# Machine-learning estimates for possibly hypothetical materials (not calculations)

formula & symmetry & theory & static ε_r \\
\hline
orthorhombic CuHg2InS4 (copper mercury indium sulfide) & Pmn2_1 & ML-r2SCAN and r2SCAN+rVV10 & 16.8 \\
tetragonal strontium metaborate & P4/nmm & ML-hybrid DFT (HSE06) & 7.3 \\
monoclinic thorium titanate & C2/m & ML-DFT (r2SCAN) & 34.9 \\
cubic As1 K6 Na3 P2 & P-43n & ML-DFT (r2SCAN) & 14.7 \\
trigonal lanthanum orthotellurate & P321 & ML-r2SCANh & 14.5 \\
monoclinic Ge3 La4 Lu4 O20 Si1 & C2/m & ML-hybrid DFT (HSE06) & 15.3 \\
monoclinic Ga10 Mg1 O20 Si2 & C2/c & ML-DFT (r2SCAN) & 10.6 \\
C9H3N3 & C2/c & ML-DFT (r2SCAN) & 3.69 \\